Calculated results with some random noise added

With approximate hybrid DFT (HSE06), we obtain for N on As's site next to Sn on Ga's site in zinc-blende GaAs (F-43m) a transition level ε(0/+) measured down from the CBM of 0.42 eV.

Calculations on diffusion of the Ta<sub>Hf</sub>-V<sub>Hf</sub> complex in polar orthorhombic HfO<sub>2</sub> (charge state -3) with approximate DFT (r2SCAN) yield a barrier to migration in the [0 0 1] direction of 2.26 eV.